Properties predicted by machine learning for real and hypothetical materials

## Ru(0001)/TaN-terminated Ta2N(−12−11) interface
ML-r2SCAN+rVV10 results
remark: this method failed a lab check
interfacial work of separation: 4.96 J m⁻²

## RuAl(110) on V-ended V3Si(111) (A15 structure)
ML-r2SCAN+rVV10 results
remark: this method failed a lab check
interfacial work of separation: 4.29 J m⁻²

## Be(0001) on NiGe(111) (MnP structure)
ML-r2SCAN+rVV10 results
remark: this method failed a lab check
interfacial work of separation: 2.49 J m⁻²

## AgMg(110)/MgO(001) interface
ML-r2SCAN+rVV10 results
remark: this method failed a lab check
interfacial work of separation: 0.58 J m⁻²